Compound  Space group  Method  Predicted band gap [eV]
LaCo9Zn2  I41/amd  ML-DFT (r2SCAN)  0.00
Ba2Ir2Ge  Immm  ML-DFT (r2SCAN)  0.00
Cs2TlTiCl6  P4/nnc  ML-r²SCAN+U+rVV10  1.64
NbMnB4  Pbam  ML-DFT (r2SCAN)  0.00
CoRhIr2  I-4m2  ML-DFT (r2SCAN)  0.00
In32SnSc30Te  P4mm  ML-r²SCAN+rVV10  0.00
LiNb8V4N14  P21/m  ML-DFT (r2SCAN)  0.00
NpSb3B4O16  C222  ML-DFT (r2SCAN)  0.99